Neither calculated nor measured, every value below is a machine-learned model's estimate of what the named method would find. Some random noise has been added.

The predicted neutral binding energy (referenced to the two isolated neutral defects, positive if pairing is favoured) for the nearest-neighbour pair of one H atom adsorbed on the sheet and Ga substituting for W in monolayer WSe2, using ML-HSE06, is 1.50 eV.
Our ML-HSE06 estimate of the pair binding energy (energy of the isolated neutral defects minus that of the neutral pair) for a defect pair in ZnSe with substitutional Fe on the Zn site next to a single Pd atom replacing Zn is about 1.43 eV.
What does ML-HSE06 give for the binding energy of the Mo adatom directly beside Ta occupying one Mo site in monolayer MoS2 (remark: all defects neutral)? about 1.7 eV.
If you need the pair binding energy for the Cl_i defect directly beside one Fe atom in place of a host Ge atom in rutile GeO2 (remark: all defects neutral), ML-HSE06 gives about 2.0 eV.
Next is a single Li atom replacing La and substitutional Ta on the La site side by side in LaAlO3 (R-3c), where ML-HSE06 puts the binding energy (cost of moving the two defects far apart, all species neutral) at about 4.90 eV.
The value we adopt for the ML-HSE06 pair binding energy of a single O interstitial immediately neighbouring Sb occupying one Zn site in zinc-blende ZnS (remark: all defects neutral) is 3.7 eV.
The ML-HSE06 result for the neutral binding energy (referenced to the two isolated neutral defects, positive if pairing is favoured) of the defect formed when the W monovacancy captures a single Au adatom in monolayer WSe2 is 2.9 eV.
